# Predictions of a model fitted to DFT for possibly hypothetical materials (not simulated directly)

| Compound | Symmetry | System | Functional | Remark | Result |
|---|---|---|---|---|---|
| NbPdPtCu | No. 99 | - | ML-r2SCAN | - | E_f -0.39 eV atom⁻¹ |
| MgZrSe₃ | No. 164 | - | ML-HSE06 | - | predicted bandgap energy 1.25 eV |
| Pm-3m HoMg(100)/P6₃mc AlN(11-20) | - | - | ML-r2SCAN+rVV10 with HSE06 band edges | this method failed a lab check; 4f levels left out | electron Schottky barrier 2.52 eV |
| BaZnSiS4 | Ama2 | (013) surface | ML-r2SCAN+D4 | - | ionization energy 5.86 eV |
| Ag₂Ca₂Sn₂Te₅ | No. 1 | - | ML-r2SCAN | - | bulk modulus K 32.6 GPa |
| Ga₄HfO₈ | No. 12 | (001) facet, from the bulk band edges | ML-HSE06 | - | ionization energy 9.21 eV |
| Bi₂WO₇ | No. 3 | W vacancy diffusion, ion charge: 3, path: the easiest | ML-HSE06 on a learned potential's paths | - | migration barrier 2.55 eV |
| YPt₃–GaP(110) interface | - | - | ML-r2SCAN | - | interface energy E_int 0.24 J m-2 |